Approximate values: calculated results with some random noise added.

The entry for a defect pair of N at the O position and a vacant Al site in α-Al2O3 (R-3c) (remark: N_O–v_Al can rearrange into a lower defect) records the approximate HSE06 hybrid DFT metastable triple acceptor level (−2/−3) below Ec as 4.67 eV.
For the metastable double donor level (+2/+1) below Ec for a defect pair of a Si-on-N antisite defect and a Si-on-N antisite defect in β-N4Si3, the approximate HSE06 hybrid DFT value is about 4.3 eV.
System: a defect pair of La at the Zr position and the H interstitial in zircon-type O4SiZr; functional: approximate HSE06 hybrid DFT; metastable double acceptor level (−1/−2) below Ec: 2.70 eV.
For the metastable acceptor level (0/−1) below Ec for a defect pair of F at the O position and a vacant Al site in rhombohedral AlLaO3 (R-3c) (remark: the host may rearrange around F_O–v_Al(0)), the approximate HSE06 hybrid DFT value is 4.05 eV.
This section concerns a defect pair of N at the P position and a vacant P site in zinc-blende InP, whose metastable donor level (+1/0) below Ec in approximate HSE06 hybrid DFT is 0.26 eV.
What does approximate HSE06 hybrid DFT give for the metastable triple donor level (+3/+2) below Ec of a defect pair of C at the O position and S at the O position in monoclinic Ga2O3? 2.9 eV.
For Si on Al's site next to a vacancy of Al in rhombohedral LaAlO3 (R-3c) (remark: the host may rearrange around Si_Al–v_Al(+1); the host may rearrange around Si_Al–v_Al(0)), we find the approximate HSE06 hybrid DFT metastable donor level (+1/0) below Ec to be about 4.55 eV.
This section concerns a defect pair of P at the C position and the O interstitial in 4H-CSi, whose metastable acceptor level (0/−1) below Ec in approximate HSE06 hybrid DFT is 2.54 eV.
With approximate HSE06 hybrid DFT, the metastable triple donor level (+3/+2) below Ec for a defect pair of As at the N position and a native N interstitial in wurtzite GaN (P63mc) (remark: As_N–N_i(+3) has rearranged away from the named sites) is 1.84 eV.
Density functional theory with approximate HSE06 hybrid DFT puts the metastable double acceptor level (−1/−2) below Ec for a defect pair of N at the O position and Sc at the Hf position in HfO4Zr (Pc, atomically ordered alloy) at about 3.52 eV.
[approximate HSE06 hybrid DFT] The metastable double donor level (+2/+1) below Ec for B on Mg's site next to interstitial H in MgO (Fm-3m) is about 1.67 eV.
Using approximate HSE06 hybrid DFT, we find that the metastable transition level (+7/+6) below Ec for a defect pair of C at the O position and F at the O position in α-Al2O3 (remark: C_O–F_O(+7) has rearranged away from the named sites; C_O–F_O(+7) may not be converged) is about 7.3 eV.
The approximate HSE06 hybrid DFT value of the metastable donor level (+1/0) below Ec for a defect pair of Be at the In position and C at the P position in cubic InP (F-43m) is 1.41 eV.
Q: What is the approximate HSE06 hybrid DFT metastable transition level (+6/+5) below Ec for Al on Ga's site next to S on O's site in beta-Ga2O3 (C2/m) (remark: Al_Ga–S_O(+6) can rearrange into a lower defect; Al_Ga–S_O(+6) may not be converged; the host may rearrange around Al_Ga–S_O(+6))? A: 3.12 eV.
What does approximate HSE06 hybrid DFT give for the metastable acceptor level (0/−1) below Ec of a defect pair of F at the O position and a native O interstitial in β-Ga2O3 (C2/m) (remark: F_O–O_i(0) has rearranged away from the named sites; F_O–O_i(-1) has rearranged away from the named sites)? 2.80 eV.
Applied to a defect pair of Li at the Mg position and the H interstitial in MgO (Fm-3m), approximate HSE06 hybrid DFT gives the metastable acceptor level (0/−1) below Ec as about 0.48 eV.
